Machine-learning estimates, not calculations

We ran estimated r²SCAN+rVV10 on tetragonal ZrO2 (100) with a cubic NaCl (110) overlayer and found that its work per unit area to separate the interface into two free surfaces is 0.5 J/m2.

When cubic TlBr (110) with a cubic Ir (100) overlayer is calculated with estimated r²SCAN+rVV10 (remark: this method failed a lab check: work of separation), the work per unit area to separate the interface into two free surfaces is 1.3 J/m2.

We ran estimated r²SCAN+rVV10 on hexagonal Mo2GaC (0001) with a tetragonal WSi2 (101) overlayer and found that its work per unit area to separate the interface into two free surfaces is 4.8 J/m2.

We ran estimated r²SCAN+rVV10 on Fm-3m Al(100) on Cmcm NiB(110) and found that its work per unit area to separate the interface into two free surfaces is 3.3 J/m2.

When tetragonal Y2Ge2O7 (100) with a hexagonal GaS (0001) overlayer is calculated with estimated r²SCAN+rVV10, the work per unit area to separate the interface into two free surfaces is 0.3 J/m2.

We ran estimated r²SCAN+rVV10 on the Ti-terminated Ti3SiC2 (0001)–Ir (001) interface (remark: this method has passed no lab check, and failed one on pairs that react) and found that its reversible work per unit area to separate the interface into two free surfaces is 6.8 J/m2.

We ran estimated r²SCAN+rVV10 on the La2O3 (0001)–Au (001) interface (remark: this method failed a lab check: a work of adhesion's change between two substrates) and found that its reversible work per unit area to separate the interface into two free surfaces is 0.9 J/m2.

When ZrSi2-type HfGe2 (010) with an α-V2C (110) overlayer is calculated with estimated r²SCAN+rVV10, the work per unit area to separate the interface into two free surfaces is 4.1 J/m2.

We ran estimated r²SCAN+rVV10 on monoclinic In2Ge2O7 (110) with a tetragonal MoSi2 (001) overlayer (remark: this method failed a lab check: work of separation) and found that its work per unit area to separate the interface into two free surfaces is 2.2 J/m2.

When hexagonal BN (0001) with a tetragonal ZrO2 (101) overlayer is calculated with estimated r²SCAN+rVV10, the work per unit area to separate the interface into two free surfaces is 0.4 J/m2.

We ran estimated r²SCAN+rVV10 on orthorhombic CaCl2 (010) with a pyrite-type PtAs2 (110) overlayer and found that its work per unit area to separate the interface into two free surfaces is 0.7 J/m2.

We ran estimated r²SCAN+rVV10 on Pnma SrRuO3(010) on F-43m BeTe(110) (remark: this method failed a lab check: work of separation) and found that its work per unit area to separate the interface into two free surfaces is 0.9 J/m2.

We ran estimated r²SCAN+rVV10 on Pnma ZrGe(001) on Cccm SrGa2Te4(110) (remark: this method failed a lab check: work of separation) and found that its work per unit area to separate the interface into two free surfaces is 1.2 J/m2.

We ran estimated r²SCAN+rVV10 on trigonal MgBe2N2 (0001) with a trigonal Tm2O2S (0001) overlayer and found that its work per unit area to separate the interface into two free surfaces is 1.1 J/m2.

We ran estimated r²SCAN+rVV10 on rhombohedral Y2C (0001) with a 413 MAX phase AlTi4N3 (0001) overlayer and found that its work per unit area to separate the interface into two free surfaces is 2.9 J/m2.

We ran estimated r²SCAN+rVV10 on the MgB-terminated MgB2 (10−14)–Au (001) interface (remark: this method has passed no lab check, and failed one on pairs that react) and found that its reversible work per unit area to separate the interface into two free surfaces is 2.6 J/m2.